Values estimated by a neural network for real and hypothetical materials (not simulated directly)

SnRhSr [P6̄2m, #189] by ML-r²SCAN -> minimum plasma frequency 2.67 eV
SnAlAg₄Sr₂ [P3̄m1, #164] by ML-r²SCAN -> B 42 GPa
HgTlO [C2/m, #12] by ML-r²SCAN -> estimated ∂Eg/∂(ln V) 3.59 eV
MoPt2P6 [P-31m] by ML-r²SCAN -> magnetic moment per atom 0.000 μB/atom
AgCu₂Co₃V₁₂As₆ [Pm, #6] by ML-r²SCAN -> elastic stiffness constant C44 79.8 GPa
Ba₂CoSe₂O₆I₂ [P2₁, #4] by ML-r2SCAN+U -> elastic modulus 42.8 GPa
Pd₃Sn₉Ba [C2/m, #12] by ML-r²SCAN -> spectral reflectance R(λ) at 633 nm 69.3 %
Y₁₂As₂PSe₇ [P3̄m1, #164] by ML-r2SCAN+rVV10 -> electronic density of states at the Fermi level N(EF) 0.416 per eV per atom
TcCs₂H₆ [Fm3̄m, #225] by ML-r2SCAN+U+rVV10 -> magnetic moment per atom 0.000 μB/atom
C₁₅H₁₇N₃O₃S [P1̄, #2] by ML-r²SCAN -> estimated direct gap Eg^dir 2.44 eV
Ba3Sn3Ir2O10 [P63/mmc] by ML-HSE -> estimated SOC-corrected minimum direct gap 2.33 eV
C₆H₁₂MnO₁₄P₂ [P1̄, #2] by ML-r2SCAN+U -> atomic volume 9.51 Å^3/atom